## triclinic NaSiBO4 in P-1, (100) surface plane
ML-DFT-r2SCAN results
ionization potential (IP): 6.56 eV

## Co9Ir3Cd2 in P312
ML-DFT-r2SCAN results
bulk elastic modulus: 183 GPa

## NaSbO3/LaAl0.5In0.5O3 on LaIn0.5Lu0.5O3(001)
an ML model of a dielectric-dependent hybrid + SOC results
remark: this method failed a lab check
VBM of the first layer relative to the second layer: -0.29 eV

## C2/m CuAl(10-1) on P42/mnm MgF2(110)
ML-r2SCAN+rVV10 results
remark: this method failed a lab check
work of separation: 0.62 J m-2